Machine-learning estimates, not calculations

surrogate HSE06 predicts that the chromium–hydrogen complex (Cr(i)–H(i)) in monoclinic hafnium(IV) oxide has a pair binding energy for (Cr(i)-H(i))[-2] formed from Cr(i)[-1] + H(i)[-1] (energy cost of separating the pair) of 0.09 eV. ML-predicted HSE06 predicts that the platinum–iron complex (Pt(Si)–Fe(i)) in c-elemental silicon has a pair binding energy for (Pt(Si)-Fe(i))[0] formed from Pt(Si)[0] + Fe(i)[0] (energy cost of separating the pair) of 0.99 eV. estimated HSE06 gives B on Si's site next to Br on Si's site in 4H-SiC (P63mc) a pair binding energy for (B(Si)-Br(Si))[-1] formed from B(Si)[-1] + Br(Si)[0] (energy cost of separating the pair) of 0.37 eV. estimated HSE06 predicts that interstitial F next to interstitial Ni in wurtzite GaN (P63mc) has a pair binding energy for E_F at the VBM (energy cost of separating the pair) of -0.08 eV.